Rough figures, taken from calculations and perturbed at random

| compound | space group | system | theory | remark | result |
|---|---|---|---|---|---|
| h-BN | P63/mmc | Mg on B's site next to a vacancy of B | approximate HSE06 hybrid DFT | Mg_B–v_B(-2) may not be converged; Mg_B–v_B(-3) may not be converged; Mg_B–v_B can rearrange into a lower defect | transition level above valence band (-2/-3) 5.36 eV |
| monoclinic gallia | - | complex formed by titanium at the gallium position and a native oxygen interstitial ($\mathrm{Ti_{Ga}}$–$\mathrm{O_{i}}$) | approximate HSE06 hybrid DFT | - | transition level above valence band (+2/+1) 0.54 eV |
| monoclinic HfZrO$_4$ (HZO) | Pc | complex formed by gallium at the hafnium position and the hydrogen interstitial ($\mathrm{Ga_{Hf}}$–$\mathrm{H_{i}}$), an ordered alloy | approximate HSE06 hybrid DFT | - | transition level above valence band (+1/0) 0.55 eV |
| monoclinic hafnium dioxide | - | complex formed by fluorine at the oxygen position and nitrogen at the oxygen position ($\mathrm{F_{O}}$–$\mathrm{N_{O}}$) | approximate HSE06 hybrid DFT | - | binding energy (positive if they attract) (Fermi level at mid-gap) 0.34 eV |